| formula | space group | system | method | γ_surf [J/m²] |
|---|---|---|---|---|
| Sr2MgAu4Al3 | No. 115 | (112) slab | ML-r²SCAN | 0.86 |